Estimates for ideal, clean interfaces

{"formula": "IrO2(100) [P4_2/mnm] on a Li2S(110) [Fm-3m] substrate", "xc": "ML-predicted r²SCAN+rVV10", "remark": "this method failed a lab check: work of separation", "work of separation [J/m²]": 1.66}
{"formula": "Pnma Mg2SiO4(010) on P42/mnm TiO2(100)", "xc": "ML-predicted r²SCAN+rVV10", "work of separation [J/m²]": 1.61}
{"formula": "Zr3AlN(021) [Cmcm] on a BiVO4(010) [C2/c] substrate", "xc": "ML-predicted r²SCAN+rVV10", "remark": "this method failed a lab check: work of separation", "work of separation [J/m²]": 3.24}
{"formula": "FeNi(001) [P4/mmm] on a Nb5Si3(100) [I4/mcm] substrate", "xc": "ML-predicted r²SCAN+rVV10", "work of separation [J/m²]": 4.3}
{"formula": "TbAs(100) [Fm-3m] on a ZrSi2(010) [Cmcm] substrate", "xc": "ML-predicted r²SCAN+rVV10", "work of separation [J/m²]": 1.97}
{"formula": "Zr2Se(100) [Pnnm] on a Hf2Te(001) [C2/m] substrate", "xc": "ML-predicted r²SCAN+rVV10", "work of separation [J/m²]": 1.24}
{"formula": "Cmcm Hf3AlN(001) on P63/mmc Nd(0001)", "xc": "ML-predicted r²SCAN+rVV10", "work of separation [J/m²]": 2.44}
{"formula": "Fdd2 Sr3As4(110) on Fm-3m LaP(100)", "xc": "ML-predicted r²SCAN+rVV10", "work of separation [J/m²]": 0.9}
{"formula": "LiZn(110) [Fd-3m] on a Nb3Sn(110) [Pm-3n] substrate", "xc": "ML-predicted r²SCAN+rVV10", "work of separation [J/m²]": 2.91}
{"formula": "Pd(111) on Al-ended Ta2AlC(0001) (211 MAX structure)", "xc": "ML-predicted r²SCAN+rVV10", "remark": "this method has passed no lab check, and failed one on pairs that react", "work of separation [J/m²]": 4.9}
{"formula": "KF(100) [Fm-3m] on a Ca2Ge(001) [Pnma] substrate", "xc": "ML-predicted r²SCAN+rVV10", "work of separation [J/m²]": 0.45}
{"formula": "AgMg(110) on Ti2N(101) (anti-rutile structure)", "xc": "ML-predicted r²SCAN+rVV10", "remark": "this method has passed no lab check, and failed one on pairs that react", "work of separation [J/m²]": 2.21}
{"formula": "Y2BiO2(001) [I4/mmm] on a Pb2ZrTiO6(100) [I4mm] [perovskite (110)] substrate", "xc": "ML-predicted r²SCAN+rVV10", "remark": "this method failed a lab check: work of separation", "work of separation [J/m²]": 2.41}
{"formula": "Au(110) [Fm-3m] on a FeAl3Si2(110) [Pbcn] substrate", "xc": "ML-predicted r²SCAN+rVV10", "work of separation [J/m²]": 2.71}
{"formula": "monoclinic tungsten trioxide-structured WO3(−101)–Rh(111) interface", "xc": "ML-predicted r²SCAN+rVV10", "remark": "this method failed a lab check: a work of adhesion's change between two substrates", "work of separation [J/m²]": 0.78}
{"formula": "F-43m GaN(100) on R-3c LaAlO3(11-20)", "xc": "ML-predicted r²SCAN+rVV10", "work of separation [J/m²]": 2.93}
{"formula": "I-42d CuGaS2(101) on R-3m Ba3As2O8(01-12)", "xc": "ML-predicted r²SCAN+rVV10", "work of separation [J/m²]": 0.82}
{"formula": "MoS2(0001) [P6_3/mmc] on a CsPbBr3(110) [Pm-3m] substrate", "xc": "ML-predicted r²SCAN+rVV10", "work of separation [J/m²]": 0.22}
{"formula": "P63/mmc LiO(11-20) on R-3m Sr3P2O8(01-12)", "xc": "ML-predicted r²SCAN+rVV10", "work of separation [J/m²]": 1.4}
{"formula": "Mo5Si3(110) [I4/mcm] on a CdSnAs2(110) [I-42d] substrate", "xc": "ML-predicted r²SCAN+rVV10", "remark": "this method failed a lab check: work of separation", "work of separation [J/m²]": 2.51}
{"formula": "TiSi-terminated Mn5Si3-structured Ti5Si3(0001)–Bi(0001) interface", "xc": "ML-predicted r²SCAN+rVV10", "remark": "this method has passed no lab check, and failed one on pairs that react", "work of separation [J/m²]": 1.22}
{"formula": "Ni2Si(100) [Pnma] on a NdB3O6(10-1) [C2/c] substrate", "xc": "ML-predicted r²SCAN+rVV10", "remark": "this method failed a lab check: work of separation", "work of separation [J/m²]": 1}
{"formula": "NbN(100) [Fm-3m] on a Nb3Sn(110) [Pm-3n] substrate", "xc": "ML-predicted r²SCAN+rVV10", "work of separation [J/m²]": 3.51}
{"formula": "LaSb(100) [Fm-3m] on a Hf(10-10) [P6_3/mmc] substrate", "xc": "ML-predicted r²SCAN+rVV10", "work of separation [J/m²]": 2.05}
{"formula": "Pm-3m TiTc(110) on P63/mmc BN(0001)", "xc": "ML-predicted r²SCAN+rVV10", "remark": "this method failed a lab check: work of separation", "work of separation [J/m²]": 1.25}
{"formula": "TiGe2(010) [Fddd] on a ZrO2(001) [P4_2/nmc] substrate", "xc": "ML-predicted r²SCAN+rVV10", "remark": "this method failed a lab check: work of separation", "work of separation [J/m²]": 1.28}
{"formula": "Be(0001) [P6_3/mmc] on a Pd3Sn(110) [Pm-3m] substrate", "xc": "ML-predicted r²SCAN+rVV10", "work of separation [J/m²]": 3.58}
{"formula": "Co(0001) on N-ended Ta2N(0001) (ε-Fe2N structure)", "xc": "ML-predicted r²SCAN+rVV10", "remark": "this method has passed no lab check, and failed one on pairs that react", "work of separation [J/m²]": 2.94}
{"formula": "Fm-3m ErAs(100) on P6/mmm ScB2(10-11)", "xc": "ML-predicted r²SCAN+rVV10", "work of separation [J/m²]": 1.67}
{"formula": "CdS(100) [F-43m] on a Ba2CaWO6(110) [I4/m] substrate", "xc": "ML-predicted r²SCAN+rVV10", "work of separation [J/m²]": 1.17}
{"formula": "Pd2Si(0001) [P-62m] on a MoO2(010) [P2_1/c] substrate", "xc": "ML-predicted r²SCAN+rVV10", "work of separation [J/m²]": 1.42}
{"formula": "Fd-3m LiZn(111) on P63/mmc AuSn(10-10)", "xc": "ML-predicted r²SCAN+rVV10", "work of separation [J/m²]": 1.69}